Ti$_{5}$Ag$_{4}$Mo$_{6}$Se$_{9}$ in Cmcm was studied in ML-DFT (r2SCAN), where its volume-specific absorption cross-section σ$_{abs}$/V of a small sphere in H₂O (700–1350 nm) equals 4.2 μm²/μm³. Within ML-r²SCAN+rVV10, Cs$_{2}$HfBr$_{6}$ in Fm-3m is found to have a mean atomic volume of 35 Å³/atom. Ca$_{3}$IrGe in Cmcm was studied in ML-DFT (r2SCAN), where its unscreened Drude plasma energy equals 2.8 eV. I4/mmm SnF4(001) on P3221 SiO2(10-10) was studied in ML-r²SCAN+rVV10, where its shortest distance across the interface equals 1.6 Å. Cs$_{2}$Pt$_{6}$B$_{3}$ in P-3 was studied in ML-DFT (r2SCAN), where its mean atomic volume equals 22 Å³/atom. Y$_{2}$Pd$_{3}$In in P-3m1 was studied in ML-DFT (r2SCAN), where its worst-axis ρ$_{0λ}$ equals 17 ×10⁻¹⁶ Ω m². Within ML-DFT (r2SCAN), La2RuIrP2O2 in P-4m2 is found to have a single-crystal elastic constant C12 of 102 GPa. HfS$_{3}$(001) deposited on AlTaO$_{4}$(001) was studied in ML-r²SCAN+rVV10, where its interface dipole Δ equals -0.3 eV. CaLiVS3 in P21/m, monoclinic was studied in ML-r²SCAN+rVV10, where its band-gap shift per unit pressure equals -14 meV/GPa. GdH$_{17}$C$_{16}$N$_{3}$O$_{8}$ in P1 was studied in ML-r²SCAN with spin–orbit coupling, where its spin-splitting coefficient α for conduction electrons equals 0.051 eV Å. TlGdBeF$_{6}$ in P2$_{1}$/m was studied in ML-r²SCAN shifted to the HSE06 gap, where its photon energy at which the direct absorption coefficient reaches 1 μm⁻¹ equals 7.2 eV. Within ML-DFT (r2SCAN), TiPd5Au4 in Cmmm is found to have a mass per unit volume of 14 g/cm^3.